At the ML-r²SCAN level, Na3GdTiGa7Ni3(0 1 2) surface [Pmm2, orthorhombic] shows a WF of 3.5 eV. According to ML-r2SCAN with HSE06's shift, Ga0.69Bi0.24S0.07 glass (remark: a learned potential made the glass; this method failed a lab check) has an estimated Tauc-plot optical bandgap of 0.7 eV. According to ML-r2SCAN+rVV10, K2SiB2S6 [P-3, trigonal] has a m_e* of 1.1 m₀. At the ML-r2SCAN+rVV10 level, an Ag3Sn(001) (Pmmn)/Ge4As2Te7(0001) (R-3m) junction (remark: this method failed a lab check) shows a work of separation (WoS) of 0.6 J m-2. According to ML-r2SCAN+rVV10, Ba3La3As8(1 1 1) surface [Fdd2, orthorhombic] has a WF of 3.4 eV. According to ML-r²SCAN, a dilute Pd impurity in Ag has an enthalpy of solution from the pure element of -0.2 eV. At the ML-PBEsol level, NdSc2O4 [R3, rhombohedral] shows a K_0 of 162 GPa. According to ML-r²SCAN, the (10-14) surface of LaDyHo2O6 [R32] has a surface energy per unit area of 1.2 J m-2. According to ML-r²SCAN, RuOs2O6(2 1 1) surface [Pnnm, orthorhombic] has a surface energy per unit area of 1.7 J m-2. At the ML model of a dielectric-dependent hybrid with spin–orbit coupling level, the junction between PbTiO3 and PbSnO3, (001) orientation, at the in-plane lattice constant of SrHfO3 (remark: this method failed a lab check) shows a band offset CBM(PbSnO3) − CBM(PbTiO3) of 0.2 eV. According to ML-r2SCAN with HSE06's shift, Se0.43Te0.39Ga0.18 glass (remark: a learned potential made the glass; this method failed a lab check) has an estimated Tauc-plot optical bandgap of 0.8 eV. According to ML-HSE06, Sn8Ge7TaF48 [Fmmm, orthorhombic] has an estimated energy band gap of 0.6 eV. According to ML-HSE06 with spin–orbit coupling, Al0.75Ga0.25As0.25Sb0.75/InAs0.625P0.375 on Al0.5Ga0.5As0.25Sb0.75(001) (remark: this method failed a lab check) has a band offset VBM(Al0.75Ga0.25As0.25Sb0.75) − VBM(InAs0.625P0.375) of 0.3 eV. According to ML-r2SCAN+rVV10, a FeAs2(010) (Pnnm)/Bi2Se3(0001) (R-3m) junction (remark: this method failed a lab check) has a work of separation (WoS) of 0.3 J m-2. At the ML-r²SCAN level, YTaO4 [Pnc2, orthorhombic] (remark: without LO-TO splitting) shows a highest phonon wavenumber at q = 0 (without LO–TO splitting) of 833 cm-1. According to ML-r2SCAN with HSE06's shift, amorphous Sn30Te52Se18 (remark: a learned potential made the glass; this method failed a lab check) has an estimated Tauc-plot optical bandgap of 0.4 eV.